Task: estimate the ML-r²SCAN result for tetragonal Sm3Sb5O12 (space group P-421m).
Answer: hole mass 5.2 mₑ

Q: What does ML-r2SCAN+rVV10 give for orthorhombic WO(V2O7) (space group Pnma)?
A: The hole mass is 3.5 mₑ.

Q: What does ML-r²SCAN give for orthorhombic NaCaMg2F7 (space group Imma)?
A: The hole mass is 9.0 mₑ.

Q: What does ML-r2SCAN+rVV10 give for triclinic CdGaCl3Br (space group P1)?
A: The hole mass is 4.1 mₑ.

Q: What does ML-r2SCAN+rVV10 give for trigonal RbAgThCl6 (space group P-31c)?
A: The hole mass is 29.1 mₑ.

Task: estimate the ML-r²SCAN result for tetragonal H4C6SN2O2 (space group I-4).
Answer: hole mass 5.0 mₑ

Task: estimate the ML-r2SCAN+U result for BaMnNb2O8 (space group P-1).
Answer: hole mass 5.4 mₑ

Q: What does ML-r2SCAN+rVV10 give for triclinic ScSnSbS5 (space group P-1)?
A: The hole mass is 0.96 mₑ.

Task: estimate the ML-r²SCAN result for orthorhombic SrNb2O6 (space group Pbcn).
Answer: hole mass 4.1 mₑ

Task: estimate the ML-r²SCAN result for tetragonal CsAg2VO4 (space group I-42m).
Answer: hole mass 1.44 mₑ

Task: estimate the ML-r²SCAN result for triclinic La2Mo2O9 (space group P1).
Answer: hole mass 7.1 mₑ

Task: estimate the ML-r2SCAN+rVV10 result for monoclinic Tl6AtBr5 (space group C2/m).
Answer: hole mass 0.41 mₑ

Task: estimate the ML-r2SCAN+rVV10 result for triclinic C26H34Ti4O6P2 (space group P-1).
Answer: hole mass 11.8 mₑ

Q: What does ML-r2SCAN+U give for Mn3Cr3V2O16 (space group P21)?
A: The hole mass is 7.7 mₑ.

Q: What does ML-r²SCAN give for BaCa2MoN4 (space group Pmn21)?
A: The hole mass is 3.15 mₑ.

Task: estimate the ML-r2SCAN+rVV10 result for orthorhombic HBr (space group Cmcm).
Answer: hole mass 1.24 mₑ